The numbers that follow are not calculations or measurements: all are machine-learned estimates of what the specified method would give. Some random noise has been added.

The surrogate HSE06 hybrid DFT functional places the pair binding energy for neutral defects (positive means attraction) for N in an interstitial position adjacent to Y substituting for Al in θ-Al2O3 at about 0.53 eV.
Going by surrogate HSE06 hybrid DFT, the binding energy (positive if they attract) (between neutral defects) for the gold interstitial next to substitutional manganese on the tungsten site in 2H-WS2 should be 0.9 eV.
For a F dopant on a Te site next to a Co interstitial in cubic ZnTe, the pairing energy for neutral defects (> 0 is attractive) expected from surrogate HSE06 hybrid DFT is 0.54 eV.
Question: For N on O's site next to Nb on Ge's site in alpha-quartz GeO2 (P3121), what is the binding energy (positive if they attract) (between neutral defects) in surrogate HSE06 hybrid DFT? Answer: 3.2 eV.
Based on surrogate HSE06 hybrid DFT, the Eb for neutral defects (positive if bound) for the La–Pt complex (La(Zn)–Ptᵢ) in B4 ZnO is estimated at about 1.0 eV.
Checked the surrogate HSE06 hybrid DFT E<sub>b</sub> for neutral pair from neutral constituents (> 0 is attractive) for the silicon–copper complex (Si<sub>Ge</sub>–Cu<sub>i</sub>) in tetragonal germania and got 0.5 eV.
The entry for the vacancy–Ag complex (V_Sr–Ag_Sr) in antiferrodistortive TiSrO3 records the surrogate HSE06 hybrid DFT binding energy (positive if they attract) (between neutral defects) as -0.5 eV.
The surrogate HSE06 hybrid DFT pairing energy for neutral pair from neutral constituents (positive means attraction) for an iron–chromium defect pair (Fe_i–Cr_i) in wurtzite BeO (P63mc, hexagonal) is 0.0 eV.
The binding energy Eb for neutral pair from neutral constituents (positive = bound) that surrogate HSE06 hybrid DFT assigns to a Cl dopant on an O site adjacent to a Mg dopant on a Sr site in tetragonal SrTiO3 (I4/mcm) is 1.8 eV.
Surrogate HSE06 hybrid DFT predicts the binding energy of the complex (neutral defects, energy released on pairing) for the S–Ti complex (Sᵢ–Ti_Si) in zircon-type ZrSiO₄ to be about 1.35 eV.
With surrogate HSE06 hybrid DFT, the binding energy of the complex for neutral defects (positive means attraction) for silicon-site cadmium complexed with the niobium interstitial in tetragonal ZrSiO4 (I4_1/amd) is 8.4 eV.
What does surrogate HSE06 hybrid DFT give for the binding energy of the complex (energy cost of separating the pair) for neutral pair from neutral constituents of Ag on B's site next to interstitial Ni in cubic BAs (F-43m)? 1.9 eV.
The pair binding energy (neutral pair from neutral constituents, positive means attraction) for the Ni–Cr complex (Ni_{Zn}–Cr_{i}) in ZnTe, according to surrogate HSE06 hybrid DFT, is about 1.6 eV.
Evaluating the binding energy (positive if they attract) (between neutral defects) for the Pd_i-Ba_In associate in CuAu-I ordered InGaAs2 (atomically ordered alloy) with surrogate HSE06 hybrid DFT gives 1.4 eV.
